Estimated by a model fitted to DFT

α-quartz SiO₂ (space group P3₂21), complex of iodine on the oxygen site and zinc on the silicon site | surrogate HSE06 | complex binding energy ((I_O–Zn_Si)⁺² from I_O⁺¹ + Zn_Si⁺¹, > 0 is attractive): 4.39 eV
monoclinic Ga₂O₃, complex of nitrogen on the oxygen site and rhenium on the gallium site | ML-HSE06 | complex binding energy (Fermi level in the middle of the gap, > 0 is attractive): 1.12 eV
InGaZnO4 (space group P2/m), Si on Zn's site next to Y on Zn's site, an ordered alloy | ML-HSE06 | complex binding energy (neutral defects, > 0 is attractive): -0.39 eV
hexagonal La₂O₃ (space group P3̄m1), complex of calcium on the lanthanum site and chlorine on the oxygen site | estimated HSE06 | complex binding energy ((Ca_La–Cl_O)⁻² from Ca_La⁻¹ + Cl_O⁻¹, > 0 is attractive): 0.39 eV
3C-GaP, complex of titanium on the gallium site and titanium on the gallium site | ML-estimated HSE06 | complex binding energy ((Ti_Ga–Ti_Ga)⁻¹ from Ti_Ga⁻¹ + Ti_Ga⁰, > 0 is attractive): 0.23 eV
diamond (C), complex of a substitutional germanium impurity and chlorine at an interstitial site | ML-HSE06 | complex binding energy ((Ge_C–Clᵢ)⁺¹ from Ge_C⁰ + Clᵢ⁺¹, > 0 is attractive): 0.12 eV
h-BN (space group P6₃/mmc), complex of gallium on the nitrogen site and the nitrogen vacancy | ML-predicted HSE06 | complex binding energy ((Ga_N–V_N)⁰ from Ga_N⁰ + V_N⁰, > 0 is attractive): 2.59 eV
HfZrO4 (space group Pc), In on Hf's site next to P on O's site, an ordered alloy | ML-HSE06 | complex binding energy ((In_Hf–P_O)⁺² from In_Hf⁻¹ + P_O⁺³, > 0 is attractive): 1.2 eV